Properties predicted by machine learning for possibly hypothetical materials.

| Crystal | Space group | Case | Method | Remark | Result |
|---|---|---|---|---|---|
| rhombohedral LuF3 | R-3c, No. 167 | V_{F} | ML-HSE06 | further charges may be stable | ε(0/-1) − Ev 8.27 eV |
| tetragonal Er4CaSb4Te | I4/mmm, No. 139 | (0 0 1)-oriented surface | an ML model of the study of adsorption in HSE06 (starting from r²SCAN's structures) | - | HSE06 adsorption energy of CO -0.55 eV |
| PuMgAuSe3 | R3m | - | ML-HSEsol | without LO-TO splitting | top zone-centre optical mode 268 cm-1 |
| AuSn on Si(111), with segregated Y | - | - | ML-r²SCAN with HSE06 band edges | this method failed a lab check | φBn 0.47 eV |
| orthorhombic SrRuO3(010)/rhombohedral Sr2NBr(0001) junction, coincidence cell 2 | - | - | ML-r²SCAN+rVV10 | this method failed a lab check | work per unit area to separate the interface into two free surfaces 0.63 J/m^2 |
| hexagonal C(0001)/hexagonal NbSe2(0001) junction | - | - | ML-r²SCAN+rVV10 | this method failed a lab check | work per unit area to separate the interface into two free surfaces 0.37 J/m^2 |
| junction between InAs and In0.8125Ga0.1875As0.8125Sb0.1875, pseudomorphic on InSb(001) | - | - | ML-HSE06 + SOC | this method failed a lab check | conduction-band edge of In0.8125Ga0.1875As0.8125Sb0.1875 above that of InAs 0.02 eV |
| monoclinic CsPF4 | P21, No. 4 | - | ML-r²SCAN | - | shear elastic modulus 4.15 GPa |
| trigonal MoPaCeO6 | P-31c, No. 163 | - | ML-HSE06 | - | estimated bandgap energy 1.48 eV |
| double perovskite RuHoSr2O6 | - | (1 0 -4)-oriented surface | an ML model of the study of adsorption in HSE06+D4 (starting from r²SCAN's structures) | - | E_ads(H) from HSE06+D4 -1.68 eV |
| orthorhombic CuKS | Pnma, No. 62 | F_{S} | ML-HSE06 | further charges may be stable | ε(0/-1) − Ev 1.88 eV |
| La2MnPt2 | Immm | - | ML-PBEsol + SOC | - | intrinsic resistivity at 300 K 81 μΩ·cm |
| NdYO2(O2) | Cm | Nd on Y's site | ML-r²SCAN with HSE06 band edges | further charges may be stable; 4f levels left out | ε(+1/0) − Ev 0.89 eV |
| orthorhombic ordered Mg0.5Zn0.5S | Pmn21, No. 31 | S_{Mg}, under the most favorable growth conditions for the defect | ML-r²SCAN with HSE06 band edges | further charges may be stable | energy of defect formation with the Fermi level at the gap centre 1.97 eV |
| rhombohedral WYN3 | R3, No. 146 | at a temperature of 300 K | ML-r²SCAN | - | monoisotopic lattice thermal conductivity 7.8 W m⁻¹ K⁻¹ |
| SrLaMnBaO6 | P1 | - | ML-r²SCAN+U and HSE06 | - | static dielectric constant 28.9 |
| rhombohedral TmMgSbTe | R3m, No. 160 | (11-20)-oriented surface | ML-r²SCAN+rVV10 | - | surface energy 0.80 J/m^2 |
| cubic TaZrBa2O6 | Fm-3m, No. 225 | (3 3 1)-oriented surface | ML-r²SCAN | - | r2SCAN Ead(H2O) -1.41 eV |
| monoclinic ZrAgF5 | P21/c, No. 14 | - | ML-r²SCAN+rVV10 | - | bulk modulus B0 55 GPa |
| trigonal CaMg2N2(0001)/trigonal MgI2(01-11) heterostructure | - | - | ML-r²SCAN+rVV10 with HSE06 band edges | - | valence-band edge of CaMg2N2 above that of MgI2 2.65 eV |
| melt-quenched amorphous Ge41Si37Se22 | - | - | ML-r²SCAN+rVV10 | a learned potential made the glass | dens. 4.16 g/cm^3 |
| junction between GaSb and Sn0.125Ge0.875, pseudomorphic on GaAs(110) | - | - | ML-HSE06 + SOC | this method failed a lab check | conduction-band edge of Ge0.875Sn0.125 above that of GaSb -0.13 eV |
| triclinic Pb3In2N4 | P-1, No. 2 | - | ML-r²SCAN | - | heat of formation 0.13 eV atom⁻¹ |
| melt-quenched amorphous WO3-GeO2 (molar ratio 50:50) | - | - | ML-r²SCAN | a learned potential made the glass | static dielectric constant 7.7 |